Source of all values: a machine-learned model estimating the named method's output, not calculations or measurements. Some random noise has been added.

The estimated r2SCAN+rVV10 number for the work of separation (relaxed separated slabs minus the joined interface, per unit area, with the impurity on its preferred side) of the TiN(001)/Ti-ended Ti3AlC2(0001) (312 MAX structure) junction incorporating 0.14 ML of O (remark: this method has passed no lab check, and failed one on pairs that react) is 1.64 J/m².
Q: What is the estimated HSE06 interstitial trapping energy (energy before capture minus energy after, neutral charge states throughout) for the complex formed when an extra Mn atom between lattice sites joins a cluster of four Se substituted next to a vacancy in germanium? A: about 1.41 eV.
Q: What is the estimated HSE06 neutral binding energy (referenced to the two isolated neutral defects, positive if pairing is favoured) for the O monovacancy paired with an interstitial Ru atom at nearest-neighbour distance in α-Al2O3? A: 4.4 eV.
For a vacancy with four In on neighbouring lattice sites in silicon with an interstitial Zr atom attached, we find the estimated HSE06 trap binding energy (last interstitial only, all species neutral, positive if trapped) to be 1.0 eV.
The estimated HSE06 number for the pair binding energy of a defect pair in zinc-blende GaAs with Br occupying one As site next to the S_i defect (remark: all defects neutral) is 1.7 eV.
The estimated r2SCAN relaxed work of separation for an overlayer of Al3Sc(111) on TiSi2(111) (C54 structure) with Mg impurities at 4.5e14 cm⁻² at the buried interface (remark: not checked against measurements) is 1.5 J/m².
Density functional theory with estimated HSE06 puts the interstitial trapping energy for the GeV complex in Si (Fd-3m) with an interstitial Fe atom attached (remark: all defects neutral) at about 3.83 eV.
Estimated HSE06 pair binding energy for a pair of adjacent defects in InGaAs2 comprising Br substituting for As and a single S atom replacing As (remark: all defects neutral): 0.04 eV.
Modelling an interface holding an amount of O equivalent to 1.57 ML between Ga(010) and orthorhombic perovskite-type CaTiO3(001) (remark: not checked against measurements) with estimated r2SCAN, one finds that the relaxed work of adhesion is 1.3 J/m2.
